formula  space group  method  remark  highest Γ-point phonon frequency [1/cm]
SnOSe4  C2/m  ML-r²SCAN+rVV10  without LO-TO splitting  543
SrTi(NbO4)2  C2/m  ML-r2SCAN  without LO-TO splitting  910
Cd3BeS4  I-42m  ML-HSEsol  without LO-TO splitting  494
ordered Sn0.25Ge0.625Si0.125  C2/m, monoclinic  ML-r2SCAN  without LO-TO splitting  384
Rb2KHfOF5  I4mm  ML-r2SCAN  without LO-TO splitting  734
Y2Be2SiO7  P21, monoclinic  ML-r²SCAN+rVV10  without LO-TO splitting  1047
BeZn5Ga2Cu2Te10  I-42m, tetragonal  ML-r²SCAN+rVV10  without LO-TO splitting  406
KNa3BeSnF10  P21, monoclinic  ML-r2SCAN  without LO-TO splitting  819